Surrogate-model predictions

Within ML-r²SCAN+rVV10, a RhSi (110)/InP (110) junction (remark: this method failed a lab check: work of separation) is found to have a separation work of 1.43 J m⁻².

an Ag (110)/AgGaS2 (101) junction was studied in ML-r²SCAN+rVV10 (remark: this method failed a lab check: work of separation), where its separation work equals 1.25 J m⁻².

a RbGeI3 (100)/InS (100) junction was studied in ML-r²SCAN+rVV10, where its separation work equals 0.2 J m⁻².

Within ML-r²SCAN+rVV10, an Al (001) coating on TaN (11−20) (ε-TaN type) (remark: this method has passed no lab check, and failed one on pairs that react) is found to have an ideal work of separation (W_sep) of 2.12 J m⁻².

a CuZn (110) coating on cubic perovskite-type KMgF3 (110) was studied in ML-r²SCAN+rVV10 (remark: this method failed a lab check: a work of adhesion's change between two substrates), where its ideal work of separation (W_sep) equals 0.43 J m⁻².

Within ML-r²SCAN+rVV10, Pnnm NiSb2(110) on P63/mmc MoS2(0001) (remark: this method failed a lab check: work of separation) is found to have a separation work of 0.49 J m⁻².

Within ML-r²SCAN+rVV10, a VNi3 (112)/Pd3Te2 (110) junction is found to have a separation work of 3.03 J m⁻².

Within ML-r²SCAN+rVV10, an YB6 (111)/Fe (110) junction is found to have a separation work of 3.22 J m⁻².

Within ML-r²SCAN+rVV10, a SrHfO3 (010)/ZnRh2O4 (100) junction is found to have a separation work of 2.25 J m⁻².

Within ML-r²SCAN+rVV10, an Y5Ge3 (0001)/V6C5 (0001) junction is found to have a separation work of 3.47 J m⁻².

Within ML-r²SCAN+rVV10, an YH2 (111)/TiSi2 (021) (Cmcm) junction is found to have a separation work of 1.87 J m⁻².

Within ML-r²SCAN+rVV10, I4/mmm Sr4As2O(001) on Fm-3m NaF(100) is found to have a separation work of 0.45 J m⁻².

a Ni3Sn4 (100)/CrB (021) junction was studied in ML-r²SCAN+rVV10, where its separation work equals 3.47 J m⁻².

a BiPO4 (10-10)/RbBr (110) junction was studied in ML-r²SCAN+rVV10, where its separation work equals 0.42 J m⁻².

an YRh2 (111)/TmTl (111) junction was studied in ML-r²SCAN+rVV10, where its separation work equals 3.49 J m⁻².

a Re (10-10)/Y3Ge5 (001) junction was studied in ML-r²SCAN+rVV10, where its separation work equals 3.75 J m⁻².

Within ML-r²SCAN+rVV10, a NiSi2 (111)/Fe3Al2Si4 (010) junction is found to have a separation work of 2.98 J m⁻².

Within ML-r²SCAN+rVV10, an A15 W (111)/TaSi2 (0001) junction is found to have a separation work of 4.98 J m⁻².

a Cu (111) coating on rutile-type OsO2 (101) was studied in ML-r²SCAN+rVV10 (remark: this method has passed no lab check, and failed one on pairs that react), where its ideal work of separation (W_sep) equals 1.84 J m⁻².

Within ML-r²SCAN+rVV10, a Ca4As2O (001)/SnSe2 (0001) junction is found to have a separation work of 0.66 J m⁻².

Within ML-r²SCAN+rVV10, a LaPt2 (111)/hexagonal YSi2 (10-10) junction is found to have a separation work of 2.8 J m⁻².

Within ML-r²SCAN+rVV10, a Pb (111)/ScNiSb (110) junction (remark: this method failed a lab check: work of separation) is found to have a separation work of 1.35 J m⁻².

Fm-3m TiC(100) on P-3m1 Co2AlSi2(11-20) was studied in ML-r²SCAN+rVV10, where its separation work equals 2.4 J m⁻².

I-4 Cu2ZnSnS4(001) on Pnma CaTiO3(010) was studied in ML-r²SCAN+rVV10, where its separation work equals 1.19 J m⁻².